# Properties predicted by machine learning for materials that may not exist (not calculations)

Calculations on O vacancy in PbBi2O6 (P-31m) with ML-DD-RSH-CAM (remark: further charges may be stable) yield an ε(0/-) − E_v of 1.1 eV.